Approximate values from a learned model for materials that may not exist.

## V4As3/AlGaN2(10-10)
ML-r2SCAN with HSE06 band edges results
remark: this method failed a lab check
Schottky barrier to the conduction band: 1.7 eV

## GaSiCN in I2_12_12_1, (001)-oriented surface, from the bulk band edges
ML-r2SCAN results
ionization potential (IP): 5.9 eV

## YHoBi2O6 in P21212
ML-HSE06, on the structure from r2SCAN results
electronic contribution to the dielectric constant: 4.7

## CaAg4Al in Cmmm, (201) surface
ML-RPBE results
ΔE_CO* (RPBE): -0.5 eV

## CaSrSi2F12 in P-42m
ML-r2SCAN results
me*: 0.6 m0

## Ta3RhBa3RbCsO13 in Cmcm
ML-HSE06 results
predicted band-gap energy: 2.5 eV

## RhPd3CoHf3 in Pm-3n
ML-r2SCAN results
predicted band-gap energy: 0.0 eV

## amorphous Ge12S58Se30
ML-r2SCAN+rVV10 results
remark: a learned potential made the glass
mass per unit volume: 2.9 g/cm3

## LaGaxSc1−xO3 (x = 0.75)/BaSnO3 on a (001) SrSnO3 substrate
an ML model of a dielectric-dependent hybrid + SOC results
remark: this method failed a lab check
conduction-band offset (BaSnO3 minus LaGa0.75Sc0.25O3): -3.4 eV

## RuSeS in P2_13
ML-r2SCAN results
static εr: 19

## Ni4CaGe12 in Im-3
ML-r2SCAN results
predicted band-gap energy: 0.0 eV

## Bi7Ga4Be2O24 in C2/m
ML-r2SCAN+U results
Drude plasma energy ħΩ_p: 1.5 eV

## Ba3As2S7 in C2/c, As vacancy, in the growth that favours it most
ML-r2SCAN+rVV10 with HSE06 band edges results
remark: further charges may be stable
defect formation energy at mid-gap: 1.3 eV

## CaZrO3/SrHfO3 on a (001) PbHfO3 substrate
an ML model of a dielectric-dependent hybrid + SOC results
remark: this method failed a lab check
conduction-band offset (SrHfO3 minus CaZrO3): 0.3 eV

## In-Sb-Ge metallic glass (7 at.% Sb and 7 at.% Ge, balance In)
ML-r2SCAN+rVV10 results
remark: a learned potential made the glass
Young modulus: 39 GPa

## NiCaO2 in Pmm2
ML-PBEsol+U results
remark: without LO-TO splitting
maximum zone-center phonon frequency (no LO-TO splitting): 520 cm⁻¹